Estimates, from a fitted model

Columns: ML-estimated Young's modulus [GPa]; ML-estimated Vickers hardness [GPa]; ML-estimated Debye temperature [K]; ML-estimated thermal conductivity [W/(m K)]
Ta₀.₃₃Fe₀.₃₀₈₂Rh₀.₀₂₆₈Al₀.₃₃₅ 246, 11, 392, 6.3
Ti₀.₄₄Zr₀.₅₆B₂ 543, 23, 1023, 106
Ag₂S₀.₉₇Se₀.₀₃ 28.5, 0.29, 149, 0.312
AlSiMo 301, 9, 591, 13.5
YBiIrSSe 80, 3.1, 181, 2.48
As₃CeNi 131, 5.4, 293, 2.07
Mn₃B 292, 13, 571, 10.1
Ca₃Hf₃Sn₃N₁₀ 262, 13, 482, 3.65
Co₂O₃ 295, 16, 619, 17.2
BaSrGe 37.8, 1.5, 188, 0.79
W₀.₅₂Ti₀.₄₈C 518, 29, 684, 35.5
Sc0.922Ge0.104Co0.0779Ni0.8961 (Pm-3m) 130, 6.4, 374, 15.1
Gd₂Si₂S₇ 61, 2.9, 279, 1.26
Ti₃AlIn 150, 5.8, 382, 6.8
Ti0.65Ta0.11V0.2256Ce0.0144C 457, 32, 790, 19.2
Lu₂CaGa₂O₇ 157, 10, 420, 3.08
Mn₃Pd₇ 160, 3.4, 300, 36.2
SnAs4SP4 55, 2.3, 258, 1.78
MgSb 58, 1.9, 248, 2.90
Zn3Bi2 (P-3m1) 38.0, 0.9, 155, 1.92
Mg₈Sn₃Si 82, 3.7, 385, 3.84
ZrNi₂Sn₄ 137, 4.6, 284, 17.0
Ba3MnHN3 (P63/m) 56, 3.2, 227, 1.41
InFe₃N 243, 9, 422, 7.5